Estimated by a model fitted to DFT

estimated r2SCAN run on 3C-SiC, Ru_Si bound to a nearest-neighbour Si vacancy with charge -1 finished: migration barrier = 3.77 eV